compound, space group, method, valence spin splitting [meV]
Ba2AcNbO6, #225, ML-r2SCAN with spin–orbit coupling, 0.00
Ba4LiMoWN7, #160, ML-r2SCAN with spin–orbit coupling, 0.09
C14H10N6S4Zn, Cc, ML-r2SCAN with spin–orbit coupling, 0.57
ordered CaSn0.0625Ge0.9375O3, #2, ML-r2SCAN with spin–orbit coupling, 0.00
ScRhZn4, #216, ML-r2SCAN with spin–orbit coupling, 11.25
NaAlSbO5, #14, ML-r2SCAN with spin–orbit coupling, 0.00
AgCd2F5, Cmcm, ML-r2SCAN with spin–orbit coupling, 0.00
Rb2WO4, #12, ML-r2SCAN with spin–orbit coupling, 0.00
ScAsS3, #33, ML-r2SCAN with spin–orbit coupling, 0.32
TaH10C4OS2Cl3, #1, ML-r2SCAN with spin–orbit coupling, 4.80
CsK2LuV2O8, P-3m1, ML-r2SCAN with spin–orbit coupling, 0.00
RbSbF6, P212121, ML-r2SCAN with spin–orbit coupling, 0.36